# Surrogate-model predictions for materials that may not exist

ML-r²SCAN+U gives Ba₂MgFe₂S₆ (I4/mmm) a K0 of 48.0 GPa. ML-r²SCAN and r²SCAN+rVV10 predicts that NaMg₄P₃ (R3̄m) has an ε_inf of 6.67. ML-HSE06 with spin–orbit coupling predicts that the InGaP (In fraction 0.625)/InAlAs (In fraction 0.875) interface grown on In₀.₂₅Al₀.₇₅Sb(001) (remark: this method failed a lab check) has a band offset CBM(In₀.₈₇₅Al₀.₁₂₅As) − CBM(In₀.₆₂₅Ga₀.₃₇₅P) of -0.20 eV. ML-DFT (r2SCAN) gives the (201) ordered CaGeAs₀.₅P₁.₅ surface (C2) a γ_surf of 0.63 J m⁻². ML-r²SCAN+rVV10 on a learned potential's paths predicts that Ta migration by the interstitial mechanism in TaTl3Po4 (I-43m) (path: the easiest) has a migration barrier of 0.93 eV. ML-r²SCAN with HSE06 band edges gives ScSb on a Ge(111) substrate (remark: this method failed a lab check) a Schottky barrier to the conduction band of 0.35 eV. ML-DFT (r2SCAN) gives Hf₆ScCo₂Ge₆ (Immm) a K0 of 144 GPa. ML-r²SCAN+rVV10 gives Sr₂BiSe₄ (I4̄m2) a plasma energy of 3.29 eV. an ML model of a dielectric-dependent hybrid with spin–orbit coupling gives the NaTaO₃/KTaO₃ interface grown on SmScO₃(001) (remark: this method failed a lab check) a band offset CBM(KTaO₃) − CBM(NaTaO₃) of -0.34 eV. ML-HSE06 with spin–orbit coupling gives the InGaAs (In fraction 0.375)/InGaP (In fraction 0.1875) interface grown on GaAs(001) (remark: this method failed a lab check) a band offset VBM(In₀.₃₇₅Ga₀.₆₂₅As) − VBM(In₀.₁₈₇₅Ga₀.₈₁₂₅P) of 0.51 eV. ML-RPBE predicts that the (103) Hf₂Pd surface (I4/mmm) has a C adsorption energy (RPBE) of 0.61 eV. ML-DFT (r2SCAN) gives eta-carbide W₃Mn₃C a plasma energy of 1.70 eV. ML-r²SCAN+rVV10 gives Fm3̄m HoS(100) on top of Fm3̄m TaN(100) (remark: this method failed a lab check) a work of separation (WoS) of 1.37 J m⁻². ML-r²SCAN+rVV10 predicts that amorphous Si₀.₄₉Hf₀.₃₄Nb₀.₁₇O₂.₀₈ (remark: a learned potential made the glass) has a mass per unit volume of 4.71 g/cc. ML-DFT (r2SCAN) gives amorphous silicon tantalum aluminum oxynitride (Ta/(Si+Ta+Al) = 0.25, Al/(Si+Ta+Al) = 0.05, N/(N+O) = 0.32) (remark: a learned potential made the glass) an estimated E_gap (incl. tail states) of 2.46 eV. ML-DFT (r2SCAN) predicts that amorphous Fe₀.₇₃B₀.₁₃Nb₀.₀₉W₀.₀₅ (remark: a learned potential made the glass) has a mass per unit volume of 8.40 g/cc.